Approximate values from a learned model for materials that may not exist

Compound  Symmetry  System  Functional  Activation energy for migration [eV]
MnZn  P2<sub>1</sub>3  manganese vacancy hopping, path: the easiest  ML-HSE06 on a learned potential's paths  0.8
HfVN<sub>2</sub>  P4/mmm  nitrogen vacancy hopping, path: the easiest  ML-r2SCAN on a learned potential's paths  2.5
barium nickel fluoride  Cmc2<sub>1</sub>  fluorine diffusing interstitially, ion charge: -1, path: the easiest  ML-HSE06 on a learned potential's paths  0.1
La3InO6  R-3  O migration by the vacancy mechanism, charge: -2, path: the easiest  ML-r2SCAN on a learned potential's paths  0.7
BaV2O6  Pbam  Ba migration by the vacancy mechanism, charge: 2, path: the easiest  ML-HSE06 on a learned potential's paths  2.0
bismuth selenide  C2/m  selenium vacancy hopping, ion charge: -2, path: the easiest  ML-HSE06 on a learned potential's paths  1.0
BeGa<sub>2</sub>Se<sub>4</sub>  I-42m  selenium vacancy hopping, ion charge: -2, path: the easiest  ML-r2SCAN on a learned potential's paths  1.4
Ba<sub>2</sub>NiMoO<sub>6</sub>  Fm-3m  barium vacancy hopping, ion charge: 2, path: the easiest  ML-r2SCAN+U on a learned potential's paths  4.3